- rhombohedral Co3VY [R-3m, no. 166]: ML-r²SCAN phonon-limited resistivity at 300 K 65 μΩ cm
- orthorhombic O4PbSr2 [Pbam, no. 55]: ML-r²SCAN estimated band gap 1.79 eV
- trigonal N4Ti6Zn [P-3m1, no. 164]: ML-r²SCAN estimated band gap 0.00 eV
- tetragonal Ge4Sc12Se9Te3 [I4mm, no. 107]: ML-r²SCAN formation energy -1.57 eV per atom